Re3Se4Cl bilayer
functional: ML-r2SCAN+rVV10
remark: this method failed a lab check
interfacial work of separation: 0.339 J/m²

NaPaAs2 (R-3m)
functional: ML-r2SCAN+rVV10
conduction-band effective mass: 7.4 m0

Al0.1875Ga0.8125Sb/Al0.0625Ga0.9375Sb on Al0.1875Ga0.8125Sb(001)
functional: ML-HSE06 + spin-orbit coupling
remark: this method failed a lab check
conduction band offset of Al0.0625Ga0.9375Sb with respect to Al0.1875Ga0.8125Sb: -0.11 eV

Cr2Te3 bilayer
functional: ML-r2SCAN+rVV10
remark: this method failed a lab check
interfacial work of separation: 0.368 J/m²

trilithium arsenide (Li3As) (P63/mmc), (11-23) surface, from the bulk band edges
functional: ML-r2SCAN meta-GGA
valence band maximum below the vacuum level: 3.25 eV

fcc Al (111) on a cubic CaO (100) substrate, lattice match 2
functional: ML-r2SCAN+rVV10
remark: this method failed a lab check
separation work: 0.78 J/m²

bismuth nickel oxide (Bi3NiO6) (P-6)
functional: ML-HSE06 hybrid DFT
predicted energy band gap: 0.60 eV

intermetallic YbCr2Rh20 (Fd-3m), migration of the Rh interstitial, path: the easiest
functional: ML-r2SCAN on a learned potential's paths
barrier height for migration: 0.68 eV

thallium gallium oxide (TlGaO3) (Pnma), Ga_{i}
functional: ML-r2SCAN with HSE06 band edges
remark: further charges may be stable
(0/−) CTL above the VBM: 2.17 eV

non-crystalline Te-K-Se (29 at.% K and 7 at.% Se, balance Te)
functional: ML-r2SCAN meta-GGA
remark: a learned potential made the glass
zero-frequency dielectric constant: 23.9

non-crystalline Si0.8C0.2:H (30 at.% H, ρ = 1.937 g/cm³)
functional: ML-r2SCAN meta-GGA
remark: a learned potential made the glass
zero-frequency dielectric constant: 11.2

barium chromium ruthenium oxide (BaCr2RuO6) (Cmcm), (1 5 0) surface
functional: ML-r2SCAN+U
specific surface energy: 1.11 J/m²

cubic TaN (100) on a tetragonal InGaP2 (100) [zincblende (110)] substrate
functional: ML-r2SCAN+rVV10
remark: this method failed a lab check
separation work: 1.45 J/m²

amorphous Nb72La22Ta6 oxide
functional: ML-r2SCAN meta-GGA
remark: a learned potential made the glass
zero-frequency dielectric constant: 22.7

non-crystalline TaScAlON (25.3 at.% Ta, 7.6 at.% Sc, 1.7 at.% Al, 41.1 at.% O and 24.2 at.% N)
functional: ML-HSE06 hybrid DFT
remark: a learned potential made the glass
predicted Eg including tail states: 3.34 eV

BaGe(PO4)2 (P-3)
functional: ML-r2SCAN meta-GGA
ε∞ (r2SCAN): 2.86

germanium(IV) nitride (Ge3N4) (I-43d)
functional: ML-r2SCAN meta-GGA
ε∞ (r2SCAN): 5.35

AlGaSb (Al content 93.75%)/AlGaSb (Al content 50%) heterojunction, coherently strained to (001)-oriented GaAs
functional: ML-HSE06 + spin-orbit coupling
remark: this method failed a lab check
conduction band offset of Al0.5Ga0.5Sb with respect to Al0.9375Ga0.0625Sb: 0.12 eV

NiMg(BO3)2 (P-1), (001) surface, from the bulk band edges
functional: ML-r2SCAN+U
valence band maximum below the vacuum level: 7.88 eV

Zr3NiC (Cmcm), neutral Ni vacancy, Ni-rich
functional: ML-r2SCAN meta-GGA
energy of formation: 1.92 eV

non-crystalline SiBAlON (26.7 at.% Si, 11.3 at.% B, 3.8 at.% Al, 22.7 at.% O and 35.5 at.% N)
functional: ML-r2SCAN+rVV10
remark: a learned potential made the glass
mass density ρm: 2.63 g/cc

ZrIr3/diamond (001)
functional: ML-r2SCAN with HSE06 band edges
remark: this method failed a lab check
n-type barrier height: 4.30 eV

Y3SiN4H (I4/mcm)
functional: ML-r2SCAN meta-GGA
enthalpy of formation: -1.60 eV/atom

copper sulfide (Cu5S3) (R-3m)
functional: ML-r2SCAN meta-GGA
predicted energy band gap: 0.00 eV